Estimates, from a fitted model

Re: ML-estimated elastic constant C11 of the cadmium silicide Cd2Si
It's 97 GPa.
Quick answer: Al0.8Ga0.44Co6.32W0.44 has a room-temperature ML-estimated elastic stiffness constant C11 of 201 GPa.
Furthermore, Rb2SeBr6 exhibits an ML-estimated C11 of 22 GPa.